Machine-learning estimates, not calculations

At the surrogate HSE06 level, substitutional Mn on the Zr sublattice paired with Se at an O site in monoclinic ZrO2 shows a Fermi-level-dependent binding energy at the conduction band's bottom of 0.75 eV. According to ML-predicted HSE06, an extra H atom between lattice sites and the Sn_Hf substitutional defect side by side in monoclinic HfO2 has an energy gain upon Sn_Hf(-2) + H_i(-1) → Sn_Hf–H_i(-3) of -0.14 eV. According to surrogate HSE06, the nearest-neighbour configuration of a single Br atom replacing N and substitutional B on the Si site in β-Si3N4 has a binding energy (positive if they attract) (between neutral defects) of 4.15 eV. According to surrogate HSE06, a nearest-neighbor pair of Sn in place of one Si atom and an Au_Si substitution in diamond cubic Si (Fd-3m) has a binding energy (positive if they attract) (Fermi level at the valence band's top) of 0.29 eV.